Estimated by a model fitted to DFT

Within surrogate r2SCAN meta-GGA, diffusion of interstitial bromine in ZnSe (+1 charge state) is found to have a migration barrier of 0.54 eV.
The complex formed by a silicon interstitial and a gold-for-silicon substitution in 3C-SiC (F-43m, No. 216) was studied in ML-predicted HSE06 hybrid DFT, where its association energy for neutral pair from neutral constituents (positive means attraction) equals 5.19 eV.
Within estimated r2SCAN meta-GGA, vacancy-mediated sulfur diffusion on the oxygen sublattice in θ-Al2O3 (-2 charge state) is found to have a migration barrier of 4.57 eV.
The complex formed by a beryllium interstitial defect and a magnesium-for-molybdenum substitution in 2H-MoS2 was studied in ML-HSE06 hybrid DFT, where its association energy for (Mg_Mo–Be_i)[0] from Mg_Mo[-2] + Be_i[+2] (positive means attraction) equals 2.31 eV.